{"compound": "LaScTi2Al2O10", "space_group": "C2/m, #12", "method": "ML-r2SCAN meta-GGA", "electron effective mass [electron masses]": 2.08}